These calculated values have been blurred a little, so none is exact.

Modelling a complex of a Te substitutional and a Sn substitutional (Te_Si–Sn_Si) in silicon-I with approximate HSE, one finds that the pairing energy for Sn_Si^0 + Te_Si^0 → (Sn_Si-Te_Si)^0 (isolated defects minus complex) is about 0.0 eV.
Estimated conduction band lineup (ZrSeS measured from Sb2Te3) for a vertical ZrSeS/Sb2Te3 heterostructure of monolayers (approximate r2SCAN+rVV10 with HSE06 band edges): about -0.36 eV.
For reference, the approximate HSE (2-/0) level relative to the valence band maximum for a Mg-for-Ti substitution (Mg_Ti) in anatase (titanium dioxide) is about 1.27 eV.
For the conduction band lineup (PdS2 measured from CdI2) for PdS2 on CdI2, the approximate r2SCAN+rVV10 with HSE06 band edges value is about -0.4 eV.
As for interstitial F at the In0.5Al0.5As/InP(001) interface (sheet concentration of 1.43×10¹⁴ atoms/cm²), the energy difference, bulk interstitial in InP minus principal interface site with approximate r²SCAN comes out at about 0.5 eV.
Note that the approximate HSE pairing energy for neutral pair from neutral constituents (isolated defects minus complex) for a complex of a Ti-for-Mg substitution and an Al-for-Mg substitution (Ti_Mg–Al_Mg) in B1 magnesium oxide is about 0.4 eV.
In the approximate r2SCAN+rVV10 with HSE06 band edges description of the P2/c InTaO4(010)/Pmc2_1 AlInN2(010) [wurtzite (10-10)] heterojunction, the conduction band lineup (InTaO4 measured from AlInN2) is 1.0 eV.
Turning to a complex of a La monovacancy and a N-for-O substitution (V_La–N_O) in rhombohedral perovskite lanthanum aluminate (remark: the host may rearrange around N_O–v_La(0)), the approximate HSE pairing energy for neutral pair from neutral constituents (isolated defects minus complex) amounts to 4.59 eV.
The predicted metastable (2+/3+) level relative to the valence band maximum for a complex of a N-for-O substitution and an As-for-Ge substitution (N_O–As_Ge) in argutite (germanium dioxide), using approximate HSE, is 0.84 eV.
If you need the valence band lineup (ZrNBr measured from PbO) for a vertical PbO/ZrNBr heterostructure of monolayers (remark: this method failed a lab check: barrier for holes), approximate r2SCAN+rVV10 with HSE06 band edges gives about -1.32 eV.
Approximate r²SCAN predicts the energy at the top of the highest solute-atom jump for vacancy-assisted diffusion of substitutional Sc on Hf sites in monoclinic hafnium oxide (net charge -5) (remark: The guest and the vacancy have formal charges of one sign, so they may repel, and be kept together only by the definition) to be about 2.6 eV.
Evaluating the ΔE vs. main interface site (Ge site, Ge interior) for Pb substituting for Ge or Si at the interface of Ge grown on Si0.25Ge0.75(001) (sheet concentration of 1.59×10¹⁴ atoms/cm²) (remark: the alloy is an ordered stand-in) with approximate r²SCAN gives -0.01 eV.
The approximate r²SCAN value of the energy of segregation per defect for the second variant of the (10-13) grain boundary in ruthenium with both its loosely packed atom and its tightly packed atom missing is -1.5 eV.
System: a complex of a Si-for-Ga substitution and a Cl-for-O substitution (Si_Ga–Cl_O) in monoclinic gallium oxide; functional: approximate HSE; pairing energy for neutral pair from neutral constituents (isolated defects minus complex): -1.3 eV.
